Estimates for ideal, clean interfaces

Q: What does estimated r²SCAN+rVV10 give for cubic Cu3Au(111) deposited on cubic Li2Te(111) (remark: this method failed a lab check: work of separation)?
A: The ideal work of separation (W_sep) is 0.77 J m⁻².

Task: estimate the estimated r²SCAN+rVV10 result for trigonal SnS2(0001) deposited on PbFCl-type CaHBr(001).
Answer: ideal work of separation (W_sep) 0.22 J m⁻²

Q: What does estimated r²SCAN+rVV10 give for cubic Rb2Se(111) deposited on SiO2(101) (I-42d)?
A: The ideal work of separation (W_sep) is 0.8 J m⁻².

Task: estimate the estimated r²SCAN+rVV10 result for cubic PtAl(111) deposited on tetragonal Ti4O5(100).
Answer: ideal work of separation (W_sep) 3.22 J m⁻²

Q: What does estimated r²SCAN+rVV10 give for hexagonal TiSe(10-10) deposited on orthorhombic CsS(011) (remark: this method failed a lab check: work of separation)?
A: The ideal work of separation (W_sep) is 0.23 J m⁻².

Task: estimate the estimated r²SCAN+rVV10 result for hexagonal Nb5N6(0001) deposited on rhombohedral NiTiO3(0001) (remark: this method failed a lab check: work of separation).
Answer: ideal work of separation (W_sep) 4.09 J m⁻²

Task: estimate the estimated r²SCAN+rVV10 result for Pm-3m BaZrO3(110) on Fm-3m HfO2(110).
Answer: ideal work of separation (W_sep) 2.46 J m⁻²

Q: What does estimated r²SCAN+rVV10 give for bcc Ta(100) deposited on cubic Li2Se(110) (remark: this method failed a lab check: work of separation)?
A: The ideal work of separation (W_sep) is 1.11 J m⁻².